This document contains no calculations or measurements, only machine-learned estimates of what each named method would give. Some random noise has been added.

For a system consisting of a defect pair in monoclinic HfO2 with an extra Au atom between lattice sites next to the Sc interstitial, the ML-HSE06 complex binding energy (sum of the two neutral formation energies minus that of the neutral pair) is 2.25 eV.
Entry for the Co_Si substitutional defect and the Ag interstitial side by side in SiC (P63mc): ML-HSE06 neutral-pair binding energy = about 4.6 eV.
Note on zircon, ZrSiO4 with W at an interstitial site sitting right next to Mg on the Zr sublattice: neutral binding energy (referenced to the two isolated neutral defects, positive if pairing is favoured) with ML-HSE06 is about 7.37 eV.
In this work, the neutral-state binding energy for a complex of one B atom in place of a host Al atom and the Li-on-Al substitution at nearest-neighbour separation in zinc-blende AlAs at the ML-HSE06 level is about 0.8 eV.
Checked the ML-HSE06 binding energy (energy released when two neutral defects form a neutral pair) for an interstitial vanadium atom as a nearest neighbour of a single O atom replacing Te in zinc-blende CdTe and got 2.04 eV.
With ML-HSE06, the complex binding energy (sum of the two neutral formation energies minus that of the neutral pair) for a complex of Mn on the Si sublattice and P on the C sublattice at nearest-neighbour separation in 3C-SiC is 2.82 eV.
Within ML-HSE06, the association energy (energy released on pairing, with all species neutral) for the H-on-O substitution with one Ca atom in place of a host Ti atom as its nearest neighbour in anatase TiO2 comes to 1.7 eV.
With the ML-HSE06 functional, the neutral complex binding energy for Cl substituting for S in the first coordination shell of substitutional Te on the S site in monolayer WS2 works out to 0.3 eV.
